Output of a DFT surrogate for real and hypothetical materials:

With ML-r2SCAN+rVV10 with HSE06 band edges, we obtain for a Sr(111)/Zr-terminated CaZrO3(010) stack an Ec − EF at the interface of 0.74 eV.
Calculations on a K(110)/polar orthorhombic hafnia-type HfO2(100) stack with ML-r2SCAN+rVV10 with HSE06 band edges yield an Ec − EF at the interface of 1.02 eV.
Calculations on an Ag(001)/α-cristobalite-type SiO2(001) stack with ML-r2SCAN+rVV10 with HSE06 band edges yield an Ec − EF at the interface of 3.43 eV.
Calculations on CuZn(110) on KCl(110) (rock salt structure) with ML-r2SCAN+rVV10 with HSE06 band edges yield an Ec − EF at the interface of 2.99 eV.
With ML-r2SCAN+rVV10 with HSE06 band edges, we obtain for a Ni(001)/Ta2O5(111) stack an Ec − EF at the interface of 1.11 eV.
With ML-r2SCAN+rVV10 with HSE06 band edges, we obtain for a CuZn(110)/AlF3(11−20) stack an Ec − EF at the interface of 1.70 eV.
With ML-r2SCAN+rVV10 with HSE06 band edges, we obtain for a Ti(0001)/Ta2O5(100) stack an Ec − EF at the interface of 0.77 eV.
Calculations on a TiN(001)/Sn-terminated CaSnO3(010) stack with ML-r2SCAN+rVV10 with HSE06 band edges yield an Ec − EF at the interface of 0.48 eV.